Machine-learning estimates, not calculations

* I4/mcm Ir₃Si(001) on a Pm-3m TlBr(100) substrate: ML-r2SCAN+rVV10 (remark: this method failed a lab check: work of separation) work of separation W_sep 0.65 J m-2
* Fm-3m Pt(111) on P63/mmc Tc(10-10): ML-r2SCAN+rVV10 work of separation W_sep 5.18 J m-2
* Pm-3m RuAl(100) on Fd-3m Si(110): ML-r2SCAN+rVV10 (remark: this method failed a lab check: work of separation) work of separation W_sep 6.19 J m-2
* P6422 TaSi2(10-10) on I-42d CuGaS2(101): ML-r2SCAN+rVV10 (remark: this method failed a lab check: work of separation) work of separation W_sep 1.73 J m-2
* P6₃/mmc Ho(10-11) on a P6₃/mmc Cr₂AlC(0001) substrate: ML-r2SCAN+rVV10 work of separation W_sep 3.53 J m-2
* Pmn2₁ Te₂SO₇(010) on a Fm-3m PbTe(100) substrate: ML-r2SCAN+rVV10 work of separation W_sep 0.19 J m-2
* P2₁/m NbSe₃(001) on a Pm-3m PdCu₃(100) substrate: ML-r2SCAN+rVV10 work of separation W_sep 1.7 J m-2
* P63/mmc Nb2GaC(10-10) on Fm-3m CoSi2(111): ML-r2SCAN+rVV10 work of separation W_sep 2.4 J m-2
* Pnma CaSnO₃(100) on a P31c Si₃N₄(10-10) substrate: ML-r2SCAN+rVV10 work of separation W_sep 3.81 J m-2
* Fm-3m Al(111) on Fd-3m HfW2(111): ML-r2SCAN+rVV10 work of separation W_sep 4.56 J m-2
* Zr(0001) on Ti-ended CaTiO3(010) (orthorhombic perovskite structure): ML-r2SCAN+rVV10 (remark: this method failed a lab check: a work of adhesion's change between two substrates) work of separation W_sep 2.85 J m-2
* Pm-3m TiIr₃(100) on a Pa-3 PtAs₂(100) substrate: ML-r2SCAN+rVV10 (remark: this method failed a lab check: work of separation) work of separation W_sep 3.51 J m-2